{"compound": "Ag9Zn2In", "space_group": "P4/mmm", "method": "ML-r2SCAN", "width of the energy range where the principal components of Re ε differ in sign [eV]": 0.00}
{"compound": "Y5Al2Ni3Pt2", "space_group": "I4/mcm", "method": "ML-r2SCAN", "width of the energy range where the principal components of Re ε differ in sign [eV]": 0.00}
{"compound": "ScZnNb2", "space_group": "Cmcm", "method": "ML-r2SCAN", "width of the energy range where the principal components of Re ε differ in sign [eV]": 0.00}
{"compound": "ScHf2Zr5", "space_group": "I4/mmm", "method": "ML-r2SCAN", "width of the energy range where the principal components of Re ε differ in sign [eV]": 0.00}
{"compound": "MgGa4FeSn", "space_group": "P4mm", "method": "ML-r2SCAN", "width of the energy range where the principal components of Re ε differ in sign [eV]": 0.00}
{"compound": "Ti6In2N", "space_group": "I4/mmm", "method": "ML-r2SCAN", "width of the energy range where the principal components of Re ε differ in sign [eV]": 0.00}
{"compound": "SrFeIn4", "space_group": "Cmcm", "method": "ML-r2SCAN", "width of the energy range where the principal components of Re ε differ in sign [eV]": 0.00}
{"compound": "Cu5Ni2Te5Au3", "space_group": "C2221", "method": "ML-r2SCAN", "width of the energy range where the principal components of Re ε differ in sign [eV]": 0.00}